SrHfBi₂ (space group R3̄m), (011̄2) facet by ML-r²SCAN → WF 3.76 eV
Pt₈GaSi₂ (space group C2/m) by ML-r²SCAN → Drude plasma frequency 4.17 eV
amorphous Zr92W8 oxide by ML-r2SCAN+rVV10 (remark: a learned potential made the glass) → density 5.68 g/cc
P-6m2 NbN(10-10) on I-43m Li3NbO4(110) by ML-r2SCAN+rVV10 (remark: this method failed a lab check) → work per unit area to separate the interface into two free surfaces 0.98 J/m^2
Cs2Ba2(CO3)3 (space group I213) by ML-r²SCAN → εs 8.4
single-layer Bi₂Te₃ supported on Y(0001) by ML-r2SCAN+rVV10 → unrelaxed work of separation W_sep 3.52 J/m^2
SrCaHf₇O₁₆ (space group P1) by ML-PBE0 → εs 18.6
RbGaW₂O₈ (space group P1̄), (100) facet by ML-r²SCAN → valence band maximum below the vacuum level 6.59 eV
NiPtSi (space group Pnma) by ML-r²SCAN → Drude plasma frequency 4.05 eV
amorphous SiO2/HfO2 with an oxide layer of 50% Ta and 50% Y by ML-r²SCAN (remark: a learned potential made the glass; this method failed a lab check; the HfO2 is largely crystalline) → gate threshold voltage shift -0.194 V
ScCu₂Ga/β-Ga₂O₃(2̄01) Schottky junction by ML-r²SCAN → γ_int -2.07 J/m^2
magnesium dititanate (space group Pnma) by ML-r²SCAN → εs 18.1